# Output of a DFT surrogate for real and hypothetical materials

With ML-DFT-r2SCAN, we obtain for BaSr6Ag2 [C2/m] a K_0 of 13.8 GPa.

With ML-DFT-r2SCAN, we obtain for orthorhombic Ca5MgZn6 [Immm] a K_0 of 38.0 GPa.

With ML-r2SCAN+rVV10, we obtain for monoclinic Y4GaPTe2 [P2/m] a K_0 of 68 GPa.

With ML-DFT-r2SCAN, we obtain for Ti5ZnGa3 [Cmcm] a K_0 of 121 GPa.